Estimated by a model fitted to DFT

We ran surrogate r2SCAN+rVV10 on a CsCl-type ThTe(110)/cubic Rb2S(111) stack (remark: this method failed a lab check: work of separation) and found that its work of separation is 0.42 J/m².